crystal	symmetry	case	functional	result
CaCdFe₂Se₄	I4̄2m, No. 121	-	ML-r2SCAN+rVV10	direction-averaged phonon thermal conductivity of the isotopically pure crystal at room temperature from the Boltzmann transport equation with r2SCAN 1.95 W/m-K
LiY₁₀AgSe₈S₈	I4̄m2, No. 119	calculated at 300 K	ML-r2SCAN+rVV10	isotopically pure κ_ph 1.74 W/m-K
BaMn(AsO₄)F₂	P2₁/c, No. 14	calculated at 300 K	ML-r2SCAN+U	isotopically pure κ_ph 1.37 W/m-K
LiAl₇O₂N₆	P1, No. 1	calculated at 300 K	ML-r²SCAN	isotopically pure κ_ph 71 W/m-K
RhSnSbO6	P42nm	at 300 K	ML-r²SCAN	isotopically pure κ_ph 35 W/m-K
Ca₇Mg₇Be₃₂SiP₃₂	P1̄, No. 2	-	ML-r2SCAN+rVV10	direction-averaged phonon thermal conductivity of the isotopically pure crystal at room temperature from the Boltzmann transport equation with r2SCAN 5.7 W/m-K
BaZr₂O₅	Fmmm, No. 69	calculated at 300 K	ML-r²SCAN	isotopically pure κ_ph 2.26 W/m-K
NaCoCr4Se8	F-43m	at 300 K	ML-r²SCAN	isotopically pure κ_ph 4.9 W/m-K
Al₂₅Tl₃Sb₁₄N₁₄	P2₁, No. 4	calculated at 300 K	ML-r²SCAN	isotopically pure κ_ph 7.2 W/m-K
RuSiAl₂	I4̄2d, No. 122	calculated at 300 K	ML-r2SCAN+rVV10	isotopically pure κ_ph 6.4 W/m-K
Mn₂SeS	I4̄2d, No. 122	calculated at 300 K	ML-r2SCAN+rVV10	isotopically pure κ_ph 8.5 W/m-K
AgCuAl₂S₄	I4̄, No. 82	temperature: 300	ML-r²SCAN	direction-averaged phonon thermal conductivity of the isotopically pure crystal at room temperature from the Boltzmann transport equation with r2SCAN 2.26 W/m-K
Sr2LaAgF8	I4/mmm	-	ML-r²SCAN	direction-averaged phonon thermal conductivity of the isotopically pure crystal at room temperature from the Boltzmann transport equation with r2SCAN 2.71 W/m-K
Ba₂Yb(BO₃)₂Cl	P2₁/m, No. 11	calculated at 300 K	ML-r²SCAN	isotopically pure κ_ph 1.45 W/m-K
Ta₃As(PO₄)₆	P2₁/c, No. 14	calculated at 300 K	ML-r²SCAN	isotopically pure κ_ph 1.01 W/m-K
ZnCN₂	I4̄2d, No. 122	-	ML-r2SCAN+rVV10	direction-averaged phonon thermal conductivity of the isotopically pure crystal at room temperature from the Boltzmann transport equation with r2SCAN 5.8 W/m-K
Mg₆Si₅Sn₆As₅P₉	P1̄, No. 2	-	ML-r²SCAN	direction-averaged phonon thermal conductivity of the isotopically pure crystal at room temperature from the Boltzmann transport equation with r2SCAN 2.71 W/m-K
InGeSbO₆	P4₂nm, No. 102	temperature: 300	ML-r²SCAN	direction-averaged phonon thermal conductivity of the isotopically pure crystal at room temperature from the Boltzmann transport equation with r2SCAN 20.2 W/m-K
Tl₄ScOsO₄F₄	Cmmm, No. 65	calculated at 300 K	ML-r2SCAN+rVV10	isotopically pure κ_ph 1.18 W/m-K
PaVO₅	Pma2, No. 28	calculated at 300 K	ML-r²SCAN	isotopically pure κ_ph 3.20 W/m-K
ScS2	P21/c	at 300 K	ML-r²SCAN	isotopically pure κ_ph 3.3 W/m-K
PbTi(BO₃)₂	R3̄, No. 148	-	ML-r²SCAN	direction-averaged phonon thermal conductivity of the isotopically pure crystal at room temperature from the Boltzmann transport equation with r2SCAN 3.17 W/m-K
Sr₃IrAsH₅	P6̄, No. 174	calculated at 300 K	ML-r²SCAN	isotopically pure κ_ph 3.06 W/m-K
Mo₂SeO₃	P3m1, No. 156	-	ML-r2SCAN+rVV10	direction-averaged phonon thermal conductivity of the isotopically pure crystal at room temperature from the Boltzmann transport equation with r2SCAN 71 W/m-K